V-doped W at 750 K
functional: ML-r²SCAN
free energy change per solute atom on segregation from the bulk to grain boundaries: -0.16 eV

Pd3P (Cmcm), (001) face
functional: ML-r²SCAN+rVV10
γ_surf: 1.65 J m⁻²

Ti (R-3m), dilute-limit Bi incorporation
functional: ML-r²SCAN+rVV10
ΔH_sol (elemental solute reference): -0.36 eV

TiAl3AsSe5 (P-62m)
functional: ML-r²SCAN
plasma energy: 0.91 eV

Fe2Pd3CuZn2Al4 (P-3m1), (10-10) face
functional: ML-RPBE
E_ads(H) from RPBE: -0.21 eV

interface of In0.125Ga0.875As0.9375Sb0.0625 with GaAs grown on GaAs0.8125P0.1875(001)
functional: ML-HSE06 + SOC
remark: this method failed a lab check
valence band step from GaAs to In0.125Ga0.875As0.9375Sb0.0625: 0.19 eV

C5H4BrCl2CuN (C2/c)
functional: ML-HSE
predicted electronic band gap: 2.93 eV

Sr3In3PdPt2 (P4/nmm)
functional: ML-HSE
predicted electronic band gap: 0.00 eV